formula, symmetry, system, theory, remark, result
Se₀.₆₉Si₀.₁₂Ge₀.₁Ga₀.₀₉ glass, -, -, ML-HSE06 hybrid DFT, a learned potential made the glass, predicted band gap (tail states excluded) 2.34 eV
amorphous Hf38Al25Si22Y15 oxide, -, -, ML-r2SCAN meta-GGA, a learned potential made the glass, total dielectric constant (electronic + ionic) 12.4
SrLa₃Sn₃CrO₁₂, "R3, no. 146", -, ML-r2SCAN+U, without LO-TO splitting, highest optical phonon frequency at Γ 683 cm^-1
Sc₂GeSe₄, "Fd3̄m, no. 227", Mg dopant on a Sc site (Mg(Sc)), ML-HSE06 hybrid DFT, further charges may be stable, (0/1-) thermodynamic transition level above the valence band edge 0.01 eV